- monoclinic Sr11Mg3Bi3As5H4 (space group P2_1): ML-r²SCAN+rVV10 estimated energy gap 1.45 eV